# Machine-learning estimates for known or invented materials (not calculations)

## Zn0.1875Cd0.8125Se/InAs interface, pseudomorphic on Zn0.125Cd0.875Se(001)
ML-HSE06 with spin–orbit coupling results
remark: this method failed a lab check
hole barrier from the first layer into the second: -0.8 eV

## Al0.4375Ga0.5625As/AlAs0.5625P0.4375 interface, pseudomorphic on GaAs(001)
ML-HSE06 with spin–orbit coupling results
remark: this method failed a lab check
hole barrier from the first layer into the second: 0.5 eV

## In0.5Ga0.5Sb/Si0.03125Ge0.96875 interface, pseudomorphic on GaAs(001)
ML-HSE06 with spin–orbit coupling results
remark: this method failed a lab check
hole barrier from the first layer into the second: 0.7 eV

## AlAs0.625Sb0.375/In0.9375Ga0.0625As0.5P0.5 interface, pseudomorphic on InAs(001)
ML-HSE06 with spin–orbit coupling results
remark: this method failed a lab check
hole barrier from the first layer into the second: 0.1 eV

## Ge0.90625Sn0.09375/AlAs interface, pseudomorphic on GaAs(110)
ML-HSE06 with spin–orbit coupling results
remark: this method failed a lab check
hole barrier from the first layer into the second: 1.5 eV

## In0.25Al0.5Ga0.25N/Mg0.25Cd0.25Zn0.5O on Al0.6875Ga0.3125N(0001)
ML-HSE06 with spin–orbit coupling results
remark: this method failed a lab check
hole barrier from the first layer into the second: 0.0 eV

## AlAs0.9375P0.0625/AlAs0.875P0.125 interface, pseudomorphic on GaAs(001)
ML-HSE06 with spin–orbit coupling results
remark: this method failed a lab check
hole barrier from the first layer into the second: 0.0 eV

## Zn0.9375Mg0.0625Se/AlAs0.75Sb0.25 interface, pseudomorphic on GaAs(110)
ML-HSE06 with spin–orbit coupling results
remark: this method failed a lab check
hole barrier from the first layer into the second: -1.1 eV